Crystal	Space group	Case	Theory	Remark	(+/0) defect level above the top of the valence band [eV]
Au2Hf2O7	P-1	interstitial Au	ML-r²SCAN with HSE06 band edges	further charges may be stable	1.9